TiAl2Ga3Ge2Rh (Cm) by ML-r2SCAN meta-GGA => absorption of a small sphere in water (700 to 1350 nm) 3.5 μm²/μm³
Pd3Ni2Au3 (Immm) by ML-r2SCAN meta-GGA => absorption of a small sphere in water (700 to 1350 nm) 4.0 μm²/μm³
Al11La16 (P-4m2) by ML-r2SCAN meta-GGA => absorption of a small sphere in water (700 to 1350 nm) 4.0 μm²/μm³
U3Co2Ga7 (Cmmm) by ML-r2SCAN meta-GGA => absorption of a small sphere in water (700 to 1350 nm) 4.3 μm²/μm³